We note that AgGeS3 has an ML-estimated band-gap energy of 2.51 electronvolts.